# A fitted model's guesses (not first-principles results)

Ba₂Ca₇Ge₄Sc(100) slab (P4₂/mnm) by ML-r²SCAN -> electron work function 2.49 eV